compound  space group  method  result
tetragonal PrMgSi₂  I4₁/amd, No. 141  ML-r2SCAN  energy of formation -0.57 eV/atom
Y2NpN4  Pbam  ML-HSE06  electronic permittivity 7.30
cubic KF(100)/trigonal CaMg₂As₂(101̄1) junction  -  ML-r2SCAN+rVV10 with HSE06 band edges  valence offset (film less substrate) -6.06 eV
MgWAg2  P2/m  ML-r2SCAN  phonon-limited resistivity at 300 K 9.8 μΩ cm